# Predictions of a model fitted to DFT for known or invented materials

ML-r²SCAN with HSE06 band edges gives Pr on Ag's site in AgIn5S8 (space group F-43m) (remark: further charges may be stable; 4f levels left out) a donor level (+/0) above Ev of 0.92 eV. ML-r²SCAN+rVV10 with HSE06 band edges predicts that a F atom occupying a Se lattice site in MgSe (space group P63mc) (remark: further charges may be stable) has a donor level (+/0) above Ev of 2.95 eV. ML-DFT-HSE06 predicts that an As antisite on the Al site in AlGaAs2 (space group I-42d) (remark: further charges may be stable) has a donor level (+/0) above Ev of 1.01 eV. ML-r²SCAN with HSE06 band edges gives a Ce atom occupying an Y lattice site in Mo3Y2O12 (space group Pba2) (remark: further charges may be stable) a donor level (+/0) above Ev of 2.74 eV. ML-DFT-HSE06 gives F on Te's site in Sb2TeS2 (space group R3m) (remark: further charges may be stable) a donor level (+/0) above Ev of 0.96 eV. ML-DFT-HSE06 gives a Ru atom occupying a Ti lattice site in Ti3Sn2O8 (space group C2/m) (remark: further charges may be stable) a donor level (+/0) above Ev of 0.29 eV. ML-DD-RSH-CAM predicts that a F self-interstitial in TaGaF6 (space group Ia-3) (remark: further charges may be stable) has a donor level (+/0) above Ev of 2.12 eV. ML-r²SCAN+rVV10 with HSE06 band edges predicts that an In atom occupying a Mn lattice site in MnMg4Se5 (space group C2/m) (remark: further charges may be stable) has a donor level (+/0) above Ev of 1.68 eV.